This document contains no calculations or measurements, only machine-learned estimates of what each named method would give. Some random noise has been added.

For the pairing energy for neutral pair from neutral constituents (positive if bound) of a vacancy on the Se sublattice complexed with Zn-site Mg in cubic zinc monoselenide, surrogate HSE06 yields 1.0 eV.
For a system consisting of the Naᵢ–Hᵢ pair in monoclinic Ga₂O₃, the surrogate HSE06 binding energy (positive if they attract) (between neutral defects) is about 1.0 eV.
[surrogate HSE06] The complex binding energy for neutral pair from neutral constituents (> 0 is attractive) for P on Ga's site next to interstitial Mo in CuAu-I ordered InGaAs2 (P-4m2, an ordered alloy) is 2.1 eV.
Using surrogate HSE06, we find that the E_b (energy released on pairing) for neutral pair from neutral constituents for a pair made of B in an interstitial position and Na in an interstitial position in rhombohedral AlLaO3 (No. 167) is 0.6 eV.
The short answer is that the surrogate HSE06 E<sub>bind</sub> for neutral defects (positive if bound) for an interstitial iron atom next to an interstitial vanadium atom in 2H-AlN is 1.2 eV.
Question: For F on C's site next to interstitial W in 3C-SiC (F-43m), what is the binding energy (positive if they attract) (between neutral defects) in surrogate HSE06? Answer: 4.0 eV.
The complex binding energy (sum of the two neutral formation energies minus that of the neutral pair) obtained with surrogate HSE06 for an extra Pd atom on the monolayer with an adsorbed Cl atom as its nearest neighbour in single-layer MoS2 is about 3.1 eV.
Surrogate HSE06 puts the binding energy for neutral defects (energy cost of separating the pair) for Cr on Cd's site next to Ti on Cd's site in zinc-blende CdTe (F-43m) at 1.1 eV.
Within the surrogate HSE06 approximation, the pair binding energy for neutral defects (energy released on pairing) for the F_i-Co_i complex in C-type yttrium(III) oxide takes the value 4.2 eV.
For a Bi-on-O substitution adjacent to a Co-on-Hf substitution in ferroelectric orthorhombic hafnium dioxide, the Eb for neutral defects (> 0 is attractive) expected from surrogate HSE06 is 4.4 eV.
If surrogate HSE06 is used for interstitial F neighboring interstitial Nb (F(i)–Nb(i)) in quartz (SiO2) (P3221), the resulting binding energy Eb (positive if bound) for neutral pair from neutral constituents is 7.01 eV.
When a manganese–fluorine defect pair (Mn_i–F_i) in CuAu-I ordered InGaAs2 (P-4m2, an ordered alloy) is treated with surrogate HSE06, the binding energy Eb for neutral defects (isolated defects minus complex) is about 1.0 eV.
With the surrogate HSE06 functional, the binding energy (positive if they attract) (between neutral defects) for a Sr-on-In substitution next to Ni at an interstitial site in InP works out to about 1.13 eV.
The predicted pair binding energy (neutral defects, > 0 is attractive) for an As dopant on an O site next to an interstitial C atom in rhombohedral AlLaO3, using surrogate HSE06, is about 2.1 eV.
